# Approximate values from a learned model for known or invented materials (not calculations)

Ca4Mg3Ge5O17 [R-3], interstitial Ge; ML-r2SCAN with HSE06 band edges (remark: further charges may be stable); E(+1/0) - E_VBM 3.98 eV
melt-quenched amorphous Sb16Se84; an ML model of a learned potential; mass density 4.61 g/cm3